crystal, symmetry, functional, transverse sound speed [km/s]
Sc2MgZrZn4, "R-3m, No. 166", ML-r²SCAN, 2.94
Mg5TiPd6, "Cmmm, No. 65", ML-r²SCAN, 2.05